Output of a DFT surrogate for materials that may not exist (not first-principles results):

Calculations on amorphous Si88Hf12 oxynitride with 15% N with ML-r2SCAN+rVV10 (remark: a learned potential made the glass) yield a mean coordination of the cations of 4.15.
Calculations on a-Ca$_{0.81}$Zr$_{0.1}$La$_{0.09}$O$_{1.145}$ with ML-r2SCAN+rVV10 (remark: a learned potential made the glass) yield a mean coordination of the cations of 5.52.
Calculations on HgAl2SiSb4 (space group P3221) (at 300 K) with ML-r2SCAN+rVV10 yield a lattice thermal conductivity at a grain size of 100 nm of 1.82 W/m-K.
With ML-r2SCAN+rVV10, we obtain for Tm3AlC3 (space group P63/m) a mean atomic volume of 16.0 Å³ per atom.
Calculations on scheelite-type RaMoO$_{4}$ with ML-r2SCAN meta-GGA yield a first-moment Debye temperature of 649 K.
Calculations on Ca9Al4Ga7Ag14Ge8 (space group C2/m) with ML-r2SCAN meta-GGA yield a minimum plasma frequency of 1.97 eV.
Calculations on a-Al$_{0.56}$B$_{0.44}$O$_{x}$N$_{y}$ (N/(N+O) = 0.29) with ML-r2SCAN+rVV10 (remark: a learned potential made the glass) yield an average bond length d$_{avg}$ of 1.691 Å.
With ML-r2SCAN+U+rVV10 shifted to the HSE06 gap, we obtain for Na$_{2}$Mn$_{3}$Br$_{6}$Cl$_{2}$ (space group R-3m, rhombohedral) a birefringence (λ = 589 nm) of 0.0242.